Estimated by a model fitted to DFT

Compound & Symmetry & Case & Method & Remark & Result \\
\hline
silicon & - & nearest-neighbour pair of interstitial K and Be occupying one Si site & estimated HSE06 & - & neutral-state association energy 2.12 eV \\
TiN & - & vacancy-assisted Lu on Ti sites (with V_Ti), rock-salt & ML-estimated r2SCAN & - & kinetic barrier to long-range diffusion 4.34 eV \\
β-Si3N4 & P63/m & substitutional boron on the silicon sublattice next to a silicon vacancy & ML-estimated HSE06 & - & binding energy associated with B_Si(-1) + v_Si(0) → B_Si–v_Si(-1) 0.75 eV \\
cubic GaAs & - & P_Ga-Y_Ga complex & surrogate HSE06 & - & Fermi-level-dependent binding energy at the valence band's top 0.19 eV \\
rutile GeO2 & - & Y_Ge-K_i complex & ML-HSE06 & - & binding energy of the neutral pair 3.7 eV \\
polar orthorhombic HfO2 & - & Sn replacing a Hf atom paired with an O interstitial & ML-estimated HSE06 & shallow levels aren't counted & depth of the +2/0 level below the CBM 5.1 eV \\
2H-MoS2 & P63/mmc & Na_Mo substitutional defect immediately neighbouring a single O atom replacing S & ML-HSE06 & shallow levels aren't counted & transition level above valence band (-1/-2) 0.76 eV \\
zinc-blende CdTe & F-43m & nearest-neighbour pair of substitutional Si on the Cd site and the Y_Cd substitutional defect & ML-estimated HSE06 & shallow levels aren't counted & thermodynamic +3/+1 level above the valence band 1 eV \\
wurtzite AlN & - & substitutional Na on the Al site and Ca substituting for Al side by side & surrogate HSE06 & - & stabilization energy of the pair in Ca_Al(+1) + Na_Al(+1) → Ca_Al–Na_Al(+2) 0.4 eV \\
wurtzite GaN & - & nearest-neighbour pair of the F-on-N substitution and Y substituting for Ga & ML-estimated HSE06 & - & E_B (neutral) 0.8 eV \\
α-Al2O3 & - & nearest-neighbor pair of substitutional Cu on the Al sublattice and a C_O substitution & ML-estimated HSE06 & - & binding energy for E_F pinned at the conduction band's bottom -0.88 eV \\
zinc-blende AlAs & - & Si_As–V_As pair carrying total charge 0 & ML-estimated HSE06 & - & rate-limiting migration barrier 2.57 eV \\
4H-SiC & - & Sb on C's site next to Ti on Si's site & ML-HSE06 & - & binding energy (positive if they attract) (Sb_C(+1) + Ti_Si(0) → Sb_C–Ti_Si(+1)) 0.57 eV \\
hexagonal La2O3 & - & C atom occupying a La site next to the La vacancy & ML-estimated HSE06 & - & defect-pair binding energy for C_La(+1) + v_La(0) → C_La–v_La(+1) 0.88 eV \\
HfSiO4 & I41/amd & substitutional Ba on the Hf site directly beside a single N interstitial & estimated HSE06 & - & fixed-charge binding energy for Ba_Hf(-2) + N_i(+1) → Ba_Hf–N_i(-1) 1.72 eV \\
wurtzite ZnO & - & -2 state of interstitial Se & ML-r2SCAN & - & migration barrier 0.94 eV \\
rock-salt TaC & - & vacancy-mediated Si_Ta (V_Ta partner) & ML-r2SCAN & - & activation energy for migration 4.75 eV \\
HfZrO4 & Pc & titanium atom occupying a hafnium site paired with a Be_i interstitial, an ordered alloy & ML-HSE06 & - & binding energy associated with Ti_Hf(0) + Be_i(+2) → Ti_Hf–Be_i(+2) 0.48 eV \\
tetragonal SrTiO3 & I4/mcm & nearest-neighbour configuration of Mg occupying one Ti site and the Ag-on-Ti substitution & surrogate HSE06 & shallow levels aren't counted & (0/-1) level measured from the valence band maximum 0.7 eV \\
monoclinic ZrO2 & - & Li substituting for Zr immediately neighbouring N substituting for O & ML-predicted HSE06 & - & binding energy (positive if they attract) (between neutral defects) 4.24 eV \\
zinc-blende GaP & - & Nb(Ga) diffusing via V(Ga) in charge state -2 & surrogate r2SCAN & - & migration barrier 2.21 eV \\
bixbyite In2O3 & Ia-3 & Cr atom at an interstitial site beside C replacing an O atom & ML-predicted HSE06 & - & binding energy (positive if they attract) (C_O(+4) + Cr_i(+2) → C_O–Cr_i(+6)) -1.76 eV \\
fcc Ag & - & In_Ag–V_Ag pair & ML-predicted r2SCAN & - & hopping barrier for long-range diffusion 0.66 eV \\
InGaZnO4 & P2/m & Ag_Zn-Y_Zn complex, an ordered alloy & ML-HSE06 & - & equilibrium binding energy at the conduction band's bottom 0.43 eV \\